Task: estimate the ML-r2SCAN result for tetragonal LaMgP2Pd5 in P4/mmm, #123.
Answer: shear modulus 50 GPa

Task: estimate the ML-PBEsol result for Ti9Mn6V10Co3 in Pc.
Answer: shear modulus 68 GPa

Q: What does ML-r2SCAN give for Ti2NiAl2 in Cmmm?
A: The shear modulus is 73 GPa.

Task: estimate the ML-r2SCAN+rVV10 result for Sc3Ga5O12 in P4/nmm.
Answer: shear modulus 77 GPa

Q: What does ML-r2SCAN give for Ba2Nb2O5Ca in Cmcm?
A: The shear modulus is 67 GPa.

Q: What does ML-r2SCAN give for rhombohedral NScTi2 in R-3m, #166?
A: The shear modulus is 62 GPa.

Q: What does ML-r2SCAN give for orthorhombic CaCd2Cu in Cmcm, #63?
A: The shear modulus is 23.9 GPa.

Q: What does ML-r2SCAN+U give for orthorhombic CuErSe2 in F222, #22?
A: The shear modulus is 32.0 GPa.